Rough figures, taken from calculations and perturbed at random

formula; system; method; remark; result
zinc-blende GaAs; C_As-Te_As complex; approximate HSE06; -; binding energy at E_F = the valence band's top 0.5 eV
β-Ga2O3; Li_Ga-Li_Ga complex; approximate HSE06; the host may rearrange around Li_Ga–Li_Ga(+1); stabilization energy of the pair in Li_Ga(0) + Li_Ga(+1) → Li_Ga–Li_Ga(+1) 2.54 eV